Estimates, from a fitted model

# ML-estimated bulk modulus K [GPa]; ML-estimated melting point T_m [K]; ML-estimated volume per atom [Å³]; ML-estimated indentation hardness [GPa]; ML-estimated Debye temperature [K]
Pr2Ti3NiO10: 170, 1888, 11.6, 9, 521
titanium iridium sulfide (Ti2IrS): 183, 1982, 15.2, 6.6, 340
yttrium germanide (YGe2): 76, 1400, 21, 3.2, 282
MgS2O6F2 (magnesium fluorosulfate): 23.1, 545, 13.6, 3.0, 353
HoHfPdNb intermetallic: 111, 1618, 21, 3.4, 214
Sb0.97Ge0.03: 40.0, 740, 30, 1.0, 202
HfMn3Al2WO11: 158, 1738, 11.1, 8, 488
triclinic rubidium iron sulfide (Rb4Fe2S5) (space group P-1, No. 2): 22.2, 1056, 29, 1.2, 191